According to ML-r2SCAN+rVV10 with HSE06 band edges, 1L GaS supported on ZrC(100) (remark: this method failed a lab check) has an n-SBH of 0.4 eV.
At the ML-r2SCAN+rVV10 with HSE06 band edges level, monolayer PdSe2 on TiSe2 (remark: this method failed a lab check) shows an n-SBH of 1.6 eV.
At the ML-r2SCAN+rVV10 with HSE06 band edges level, 1L WSi₂N₄ supported on NbSe₂ (remark: this method failed a lab check) shows an n-SBH of 2.4 eV.
At the ML-r2SCAN+rVV10 with HSE06 band edges level, monolayer phosphorene on Ir(110) (remark: this method failed a lab check) shows an n-SBH of 0.5 eV.
At the ML-r2SCAN+rVV10 with HSE06 band edges level, 1L SnSe₂ supported on Pt(110) (remark: this method failed a lab check) shows an n-SBH of 0.1 eV.
According to ML-r2SCAN+rVV10 with HSE06 band edges, 1L PdS₂ supported on Au(100) (remark: this method failed a lab check) has an n-SBH of 0.6 eV.
According to ML-r2SCAN+rVV10 with HSE06 band edges, 1L ZrS₂ supported on NiSi₂(110) (remark: this method failed a lab check) has an n-SBH of 0.3 eV.
According to ML-r2SCAN+rVV10 with HSE06 band edges, 1L MoSi₂N₄ supported on Al(100) (remark: this method failed a lab check) has an n-SBH of 0.6 eV.
According to ML-r2SCAN+rVV10 with HSE06 band edges, monolayer Sb2Te3 on Bi(01-12) (remark: this method failed a lab check) has an n-SBH of -0.2 eV.
At the ML-r2SCAN+rVV10 with HSE06 band edges level, monolayer WS2 on Ru(10-10) (remark: this method failed a lab check) shows an n-SBH of 0.9 eV.
According to ML-r2SCAN+rVV10 with HSE06 band edges, 1L SnSe supported on Td-WTe₂ (remark: this method failed a lab check) has an n-SBH of 1.3 eV.
According to ML-r2SCAN+rVV10 with HSE06 band edges, monolayer ZrSe2 on Ni(111) (remark: this method failed a lab check) has an n-SBH of 0.3 eV.
At the ML-r2SCAN+rVV10 with HSE06 band edges level, monolayer GeS on Zn(0001) (remark: this method failed a lab check) shows an n-SBH of 0.9 eV.
At the ML-r2SCAN+rVV10 with HSE06 band edges level, 1L PtS₂ supported on ZrSiS (remark: this method failed a lab check) shows an n-SBH of 0.7 eV.
According to ML-r2SCAN+rVV10 with HSE06 band edges, 1L MoSi₂N₄ supported on Co(0001) (remark: this method failed a lab check) has an n-SBH of 0.4 eV.
According to ML-r2SCAN+rVV10 with HSE06 band edges, 1L InSe supported on Os(0001) (remark: this method failed a lab check) has an n-SBH of 0.7 eV.
According to ML-r2SCAN+rVV10 with HSE06 band edges, monolayer WS2 on HfTe2 (remark: this method failed a lab check) has an n-SBH of 1.1 eV.
According to ML-r2SCAN+rVV10 with HSE06 band edges, monolayer WSi2N4 on RhTe2 (remark: this method failed a lab check) has an n-SBH of 2.0 eV.
At the ML-r2SCAN+rVV10 with HSE06 band edges level, 1L WSe₂ supported on ZrSiTe (remark: this method failed a lab check) shows an n-SBH of 1.4 eV.
According to ML-r2SCAN+rVV10 with HSE06 band edges, 1L MoSe₂ supported on ZrC(100) (remark: this method failed a lab check) has an n-SBH of 0.3 eV.
According to ML-r2SCAN+rVV10 with HSE06 band edges, monolayer ZrNCl on Nb(100) (remark: this method failed a lab check) has an n-SBH of -0.2 eV.
At the ML-r2SCAN+rVV10 with HSE06 band edges level, 1L α-In₂Se₃ (tetrahedral In down) supported on Os(101̄0) (remark: this method failed a lab check) shows an n-SBH of 0.2 eV.
At the ML-r2SCAN+rVV10 with HSE06 band edges level, monolayer ZrS2 on ZrTe2 (remark: this method failed a lab check) shows an n-SBH of 0.3 eV.
At the ML-r2SCAN+rVV10 with HSE06 band edges level, 1L MoSe₂ supported on Ni(100) (remark: this method failed a lab check) shows an n-SBH of 0.8 eV.